## (100)-oriented Mn₃Co surface (Cmcm, no. 63)
ML-DFT (r2SCAN) results
E_surf: 2.00 J m-2